Estimates, from a fitted model

Columns: ML-estimated atomic volume [Å^3]; ML-estimated bulk modulus B [gigapascals]; ML-estimated shear modulus [GPa]
NO7F5 = 13.30, 9.6, 5.5
H3P2C10IBr2Cl2 = 18.09, 11.2, 5.7
Ag2AlO8RbV2 = 14.21, 69, 29.8
Na2Cu2Se3O12 = 13.20, 38.3, 21.5
CsNb2TaSe10 = 27.0, 23.1, 13.8
KNa2LaSi6O15 = 13.77, 63, 34.2
Y2Al4S9 = 20.5, 68, 35.6
K3Tb2InO6 = 15.68, 92, 49.3